- FrSbF6 in R-3: ML-r2SCAN+rVV10 (remark: without LO-TO splitting) highest-frequency Γ mode without LO–TO splitting 641 cm⁻¹
- AuIn$_{3}$La$_{6}$O$_{14}$ in P6$_{3}$/mmc, No. 194: ML-r²SCAN (remark: without LO-TO splitting) highest-frequency Γ mode without LO–TO splitting 675 cm⁻¹
- InRhLi$_{2}$ in F-43m, No. 216: ML-r²SCAN (remark: without LO-TO splitting) highest-frequency Γ mode without LO–TO splitting 384 cm⁻¹
- LiLuF4 in I41/a: ML-r2SCAN0 (remark: without LO-TO splitting) highest-frequency Γ mode without LO–TO splitting 526 cm⁻¹